Machine-learning estimates, not calculations

Task: estimate the ML-estimated r²SCAN+rVV10 result for a cubic Fe3Si(111)/monoclinic MnPS3(001) junction (remark: this method failed a lab check: work of separation).
Answer: interfacial work of separation 1.65 J m⁻²

Task: estimate the ML-estimated r²SCAN+rVV10 result for a tetragonal Sn(100)/rhombohedral Zr3O(0001) junction.
Answer: interfacial work of separation 3.21 J m⁻²

Task: estimate the ML-estimated r²SCAN+rVV10 result for a tetragonal MnPt(110)/tetragonal Pr2O2Te(101) junction (remark: this method failed a lab check: work of separation).
Answer: interfacial work of separation 1.2 J m⁻²

Task: estimate the ML-estimated r²SCAN+rVV10 result for a cubic CdTe(110)/rhombohedral LaAlO3(10-14) junction.
Answer: interfacial work of separation 0.52 J m⁻²

Task: estimate the ML-estimated r²SCAN+rVV10 result for I4/mcm Ba3SiO5(001) on Fm-3m LaN(100).
Answer: interfacial work of separation 0.69 J m⁻²

Task: estimate the ML-estimated r²SCAN+rVV10 result for a hexagonal PdTe(10-10)/orthorhombic SrGd2O4(001) junction (remark: this method failed a lab check: work of separation).
Answer: interfacial work of separation 0.6 J m⁻²

Task: estimate the ML-estimated r²SCAN+rVV10 result for a hexagonal BaAgSb(0001)/rhombohedral Al2O3(0001) junction.
Answer: interfacial work of separation 1.35 J m⁻²

Q: What does ML-estimated r²SCAN+rVV10 give for a tetragonal Co2B(101)/orthorhombic Cu2HgSiS4(010) junction (remark: this method failed a lab check: work of separation)?
A: The interfacial work of separation is 1.58 J m⁻².

Q: What does ML-estimated r²SCAN+rVV10 give for a hexagonal Tc(10-10)/cubic Si(111) junction (remark: this method failed a lab check: work of separation)?
A: The interfacial work of separation is 3.83 J m⁻².

Q: What does ML-estimated r²SCAN+rVV10 give for Pm-3m LaSn3(111) on Pm-3m BaMoO3(111)?
A: The interfacial work of separation is 2.07 J m⁻².

Q: What does ML-estimated r²SCAN+rVV10 give for a hexagonal CuScO2(10-10)/tetragonal CuInTe2(103) junction?
A: The interfacial work of separation is 0.71 J m⁻².

Q: What does ML-estimated r²SCAN+rVV10 give for a cubic Co2MnSi(110)/tetragonal TaAs(103) junction?
A: The interfacial work of separation is 2.67 J m⁻².

Task: estimate the ML-estimated r²SCAN+rVV10 result for a trigonal Ta2N(10-10)/hexagonal Ti5Si3(10-10) junction.
Answer: interfacial work of separation 4.86 J m⁻²

Q: What does ML-estimated r²SCAN+rVV10 give for Pb(001) on MgO(001) (rock salt structure) (remark: this method failed a lab check: a work of adhesion's change between two substrates)?
A: The interfacial work of separation is 0.38 J m⁻².

Q: What does ML-estimated r²SCAN+rVV10 give for a cubic Au(111)/cubic BN(111)A junction (remark: this method failed a lab check: work of separation)?
A: The interfacial work of separation is 1.77 J m⁻².

Task: estimate the ML-estimated r²SCAN+rVV10 result for P63/mmc MoTe2(0001) on P63/mmc SrIn2P2(0001).
Answer: interfacial work of separation 0.75 J m⁻²

Q: What does ML-estimated r²SCAN+rVV10 give for a cubic SrHg(110)/orthorhombic Pd2B(010) junction?
A: The interfacial work of separation is 2.26 J m⁻².

Q: What does ML-estimated r²SCAN+rVV10 give for a cubic Ag(111)/orthorhombic Si2N2O(010) junction (remark: this method failed a lab check: work of separation)?
A: The interfacial work of separation is 1.15 J m⁻².

Task: estimate the ML-estimated r²SCAN+rVV10 result for a hexagonal MoP(10-11)/tetragonal KN3(112) junction (remark: this method failed a lab check: work of separation).
Answer: interfacial work of separation 0.94 J m⁻²

Q: What does ML-estimated r²SCAN+rVV10 give for an orthorhombic Sc2Se3(001)/monoclinic Ga2Se3(010) junction?
A: The interfacial work of separation is 1.02 J m⁻².

Q: What does ML-estimated r²SCAN+rVV10 give for a cubic MgPd(110)/cubic AlSb(110) junction (remark: this method failed a lab check: work of separation)?
A: The interfacial work of separation is 1.59 J m⁻².

Task: estimate the ML-estimated r²SCAN+rVV10 result for a tetragonal ZrO2(001)/tetragonal XeIF7(001) junction.
Answer: interfacial work of separation 0.32 J m⁻²

Task: estimate the ML-estimated r²SCAN+rVV10 result for a cubic TbZn(111)/tetragonal V8N(100) junction.
Answer: interfacial work of separation 3.56 J m⁻²

Task: estimate the ML-estimated r²SCAN+rVV10 result for a monoclinic Ta6S(100)/cubic HfB12(110) junction.
Answer: interfacial work of separation 4.91 J m⁻²